Machine-learning estimates, not calculations

{"formula": "P2_1/m ZrTe3 (001)/C2/m Ni3Sn4 (001) interface", "xc": "surrogate r²SCAN+rVV10", "interface separation energy [J/m2]": 0.99}
{"formula": "I4/mmm MoSi2 (101)/R-3c GaF3 (0001) interface", "xc": "surrogate r²SCAN+rVV10", "remark": "this method failed a lab check: work of separation", "interface separation energy [J/m2]": 1.53}
{"formula": "R-3 MgPSe3(0001) on R3m KNO3(11-20)", "xc": "surrogate r²SCAN+rVV10", "interface separation energy [J/m2]": 0.21}
{"formula": "Cmcm NbB (010)/I4/mmm Hf3Te2 (001) interface", "xc": "surrogate r²SCAN+rVV10", "interface separation energy [J/m2]": 1.77}
{"formula": "P6_3/mmc VP (10-10)/P4/mmm FePt (100) interface", "xc": "surrogate r²SCAN+rVV10", "interface separation energy [J/m2]": 3.43}
{"formula": "Pnma NaMgF3(001) on P-4m2 Si3Ge(112) [diamond structure (110)]", "xc": "surrogate r²SCAN+rVV10", "interface separation energy [J/m2]": 0.96}
{"formula": "I41/amd YSi2(103) on R-3m Sr2NI(10-14)", "xc": "surrogate r²SCAN+rVV10", "remark": "this method failed a lab check: work of separation", "interface separation energy [J/m2]": 1.11}
{"formula": "Ni (001) on top of CdF2 (110) (fluorite structure)", "xc": "surrogate r²SCAN+rVV10", "remark": "this method failed a lab check: a work of adhesion's change between two substrates", "work of interfacial separation per unit area [J/m2]": 1.36}